Machine-learning estimates, not calculations

Formula	Space group	Case	Functional	Remark	Result
diamond cubic Si	Fd-3m	Te atom occupying a Si site paired with interstitial Be	ML-predicted HSE06	-	binding energy (positive if they attract) (Fermi level at mid-gap) 0.81 eV
diamond	-	Mo on C's site next to O on C's site	ML-predicted HSE06	shallow levels aren't counted	transition level below conduction band (-1/-2) 0.11 eV
cubic CeO2	-	nearest-neighbour pair of interstitial Na and one H atom in an interstitial position	ML-predicted HSE06	shallow levels aren't counted	+2/+1 level below the conduction band minimum 0.24 eV
TaN	#187	vacancy-mediated vanadium diffusion on the N sublattice, WC-type	ML-predicted r2SCAN	-	migration barrier 4.77 eV
GeO2	P42/mnm	Mo(i) carrying total charge +3, rutile	surrogate r2SCAN	-	hopping barrier for long-range diffusion 1.6 eV
zinc-blende InP	-	nearest-neighbour pair of one Ga atom in place of a host P atom and the P-on-In substitution	estimated HSE06	-	binding energy of the complex formed via Ga_P(0) + P_In(+2) → Ga_P–P_In(+2) 1.26 eV
α-quartz SiO2	-	N_O-O_Si pair	surrogate HSE06	shallow levels aren't counted	ε(-1/-3) − E_V 6.7 eV
zinc-blende ZnTe	-	Au_i^+1	ML-estimated r2SCAN	-	migration barrier 0.38 eV